Surrogate-model predictions

ML-HSE06 run on ferroelectric orthorhombic HfO2, complex of an Al_Hf substitution and an O_i interstitial (remark: shallow levels aren't counted) finished: +1/0 ionization level above the VBM = 1.35 eV
ML-HSE06 run on C (Fd-3m), 1NN complex of one Cu atom in an interstitial position with a single S atom replacing C finished: fixed-charge binding energy for S_C(0) + Cu_i(-1) → S_C–Cu_i(-1) = 2.56 eV
ML-predicted HSE06 run on α-Al2O3, Si on O's site next to Y on Al's site (remark: shallow levels aren't counted) finished: transition level above valence band (+6/+4) = 1.47 eV
ML-estimated HSE06 run on α-quartz SiO2, As_O-Si_i pair (remark: shallow levels aren't counted) finished: +3/+2 charge-state transition energy above the VBM = 0.73 eV
ML-estimated HSE06 run on wurtzite AlN (P63mc), one As atom in place of a host N atom directly beside the C interstitial finished: charge-conserving binding energy for As_N(0) + C_i(-1) → As_N–C_i(-1) = 0.63 eV
ML-HSE06 run on InGaZnO4 (P2/m), Y on In's site next to a vacancy of O, an ordered alloy finished: charge-neutral pair binding energy = -0.2 eV
ML-estimated HSE06 run on cubic Y2O3 (Ia-3), substitutional Ti on the Y site next to the I_O substitutional defect finished: binding energy (positive if they attract) (Fermi level at mid-gap) = 0.68 eV
surrogate r2SCAN run on fluorite-type NiSi2, Sn_Ni-V_Ni pair finished: migration energy = 3.14 eV